# Values estimated by a neural network for materials that may not exist

At the ML-DFT (r2SCAN) level, the neutral Cl vacancy (VCl) in PdTiCl6 (I212121, #24) (at the Cl-rich extreme) shows an E_f of 1.84 eV. According to ML-DFT (r2SCAN), the neutral Cu vacancy (VCu) in NiRhCuIn (F-43m, #216) (at the Cu-rich extreme) has an E_f of 0.94 eV. At the ML-DFT (r2SCAN) level, a neutral Hf vacancy in Hf3Zr3Fe6Rh5 (P-3) (Hf-rich) shows an E_f of 3.34 eV. At the ML-DFT (r2SCAN) level, the neutral K vacancy (VK) in K2MgSn (P21/m, #11) (at the K-rich extreme) shows an E_f of 1.01 eV.